Machine-learning estimates for known or invented materials:

| crystal | method | remark | electron barrier [eV] |
|---|---|---|---|
| cubic TiW (100) [bcc (100)] contact to cubic C (100) | ML-r2SCAN+rVV10 with HSE06 band edges | this method failed a lab check | 4.2 |
| Fm-3m Ir(111) on P63/mmc GaSe(0001) | ML-r2SCAN+rVV10 with HSE06 band edges | this method failed a lab check | 0.7 |
| cubic ScS (100) contact to orthorhombic Sc$_{2}$Se$_{3}$ (001) | ML-r2SCAN+rVV10 with HSE06 band edges | this method failed a lab check | 0.1 |
| orthorhombic PtSi (101) contact to hexagonal BeO (11$\bar{2}$0) | ML-r2SCAN+rVV10 with HSE06 band edges | this method failed a lab check | 5.3 |
| P-6m2 LiPd(0001) on R-3m NaHF2(01-12) | ML-r2SCAN+rVV10 with HSE06 band edges | this method failed a lab check | 1.7 |
| Im-3m Ta(110) on F-43m ZnS(100), fit 2 | ML-r2SCAN+rVV10 with HSE06 band edges | this method failed a lab check | 1.6 |
| P63/mmc Ta2GaC(0001) on F-43m InSb(110) | ML-r2SCAN+rVV10 with HSE06 band edges | this method failed a lab check | -0.3 |
| rock-salt NbN (100) contact to monoclinic Cu$_{2}$SiSe$_{3}$ (010) | ML-r2SCAN+rVV10 with HSE06 band edges | this method failed a lab check | 0.7 |
| cubic TiN (100) contact to orthorhombic YF$_{3}$ (010), lattice match 2 | ML-r2SCAN+rVV10 with HSE06 band edges | this method failed a lab check | 2.3 |
| cubic Fe (110) contact to orthorhombic CaSnO$_{3}$ (001) | ML-r2SCAN+rVV10 with HSE06 band edges | this method failed a lab check | 0.2 |
| I4/mcm CoSn2(100) on P42/mnm GeO2(110) | ML-r2SCAN+rVV10 with HSE06 band edges | this method failed a lab check | 0.3 |
| full-Heusler Co$_{2}$MnAl (100) contact to tetragonal BiOF (001) | ML-r2SCAN+rVV10 with HSE06 band edges | this method failed a lab check | 0.6 |
| Fd-3m YNi2(111) on Fm-3m Li3Sb(111), fit 2 | ML-r2SCAN+rVV10 with HSE06 band edges | this method failed a lab check | 0.3 |
| rhombohedral Zr$_{3}$O (11$\bar{2}$3) contact to cubic AlAs (110) | ML-r2SCAN+rVV10 with HSE06 band edges | this method failed a lab check | 0.7 |
| cubic ZrN (100) contact to tetragonal Ba$_{2}$CaWO$_{6}$ (110) | ML-r2SCAN+rVV10 with HSE06 band edges | this method failed a lab check | 0.3 |
| hexagonal NdGa$_{2}$ (0001) contact to tetragonal NaMgAs (001) | ML-r2SCAN+rVV10 with HSE06 band edges | this method failed a lab check; 4f levels left out | 0.1 |
| MgCu2-type YNi$_{2}$ (111) contact to cubic GeTe (100) | ML-r2SCAN+rVV10 with HSE06 band edges | this method failed a lab check | 0.3 |
| orthorhombic Pd$_{2}$B (010) contact to hexagonal BaAgP (0001) | ML-r2SCAN+rVV10 with HSE06 band edges | this method failed a lab check | 0.9 |
| trigonal NiTe$_{2}$ (0001) contact to rhombohedral B (10$\bar{1}$1), lattice match 2 | ML-r2SCAN+rVV10 with HSE06 band edges | this method failed a lab check | 1.6 |
| hexagonal WC (11$\bar{2}$0) contact to orthorhombic AlGaN$_{2}$ (100) [wurtzite (11-20)] | ML-r2SCAN+rVV10 with HSE06 band edges | this method failed a lab check | 1.5 |
| hexagonal Ti$_{2}$AlC (0001) contact to SiO$_{2}$ (101) (I$\bar{4}$2d) | ML-r2SCAN+rVV10 with HSE06 band edges | this method failed a lab check | 2.4 |
| tetragonal Zr$_{5}$Te$_{4}$ (100) contact to orthorhombic Sr$_{2}$Nb$_{2}$O$_{7}$ (010) | ML-r2SCAN+rVV10 with HSE06 band edges | this method failed a lab check | 0.0 |
| Fm-3m NdSb(100) on R3m MoS2(0001) | ML-r2SCAN+rVV10 with HSE06 band edges | this method failed a lab check; 4f levels left out | 0.3 |
| monoclinic MoTe$_{2}$ (001) contact to tetragonal ZnGeAs$_{2}$ (101) | ML-r2SCAN+rVV10 with HSE06 band edges | this method failed a lab check | 0.9 |